At the ML-r2SCAN level, CaZrN₂ (P4/nmm) (at 300 K) shows a lattice contribution to thermal conductivity in the isotopically pure limit of 8.5 W/m-K.

According to ML-r2SCAN, ScOF (P4/nmm) has a mean κ_lat at 300 K with no phonon–isotope scattering (r2SCAN phonon BTE) of 5.5 W/m-K.

According to ML-r2SCAN+rVV10, Zn₂Te₃ (C2) (temperature: 300) has a mean κ_lat at 300 K with no phonon–isotope scattering (r2SCAN phonon BTE) of 3.7 W/m-K.

At the ML-r2SCAN level, Nd₃HgPt₃SbO₁₄ (P3₁21) (temperature: 300) shows a mean κ_lat at 300 K with no phonon–isotope scattering (r2SCAN phonon BTE) of 4.3 W/m-K.

At the ML-r2SCAN level, Sr3SiO5 (P4/ncc) shows a mean κ_lat at 300 K with no phonon–isotope scattering (r2SCAN phonon BTE) of 1.83 W/m-K.

At the ML-r2SCAN+rVV10 level, TlZnScS₃ (Cmcm) (temperature: 300) shows a mean κ_lat at 300 K with no phonon–isotope scattering (r2SCAN phonon BTE) of 1.36 W/m-K.

According to ML-r2SCAN+rVV10, Sr₄AsNTe (Cmcm) (at 300 K) has a lattice contribution to thermal conductivity in the isotopically pure limit of 1.51 W/m-K.

At the ML-r2SCAN+rVV10 level, ZrP2O6 (R3) (at 300 K) shows a lattice contribution to thermal conductivity in the isotopically pure limit of 3.5 W/m-K.